Estimates, from a fitted model

The ML-estimated Young modulus of Mg0.88Al0.12B2 is 260 gigapascals.
Ti0.71Nb0.29C has a room-temperature ML-estimated elastic modulus of 500 GPa.
The ML-estimated Young modulus of CdNa2Si is 32.1 GPa at ambient temperature.